- trigonal HfNb2CoRu2W (#156): ML-r2SCAN reflectance (650 nm) 58.4 %